Task: estimate the ML-r2SCAN+rVV10 result for non-crystalline Ge0.52As0.11Te0.37 (remark: a learned potential made the glass).
Answer: ρ 5.4 g cm⁻³

Q: What does ML-r²SCAN give for BaLi6O4 (#33)?
A: The predicted VBM–CBM gap is 4.6 eV.